{"formula": "(001) tetragonal Cu₈As surface", "sg": "I4/mmm, No. 139", "xc": "ML-r2SCAN meta-GGA", "electron work function [eV]": 4.6}
{"formula": "(30-31) hexagonal CaPt₅ surface", "sg": "P6/mmm, No. 191", "xc": "ML-r2SCAN meta-GGA", "electron work function [eV]": 4.7}
{"formula": "(10-10) trigonal LaHf₂N₃ surface", "sg": "P-3m1, No. 164", "xc": "ML-r2SCAN meta-GGA", "electron work function [eV]": 2.7}
{"formula": "(221) tetragonal ScTiGa₆ surface", "sg": "P4/mmm, No. 123", "xc": "ML-r2SCAN meta-GGA", "electron work function [eV]": 4.2}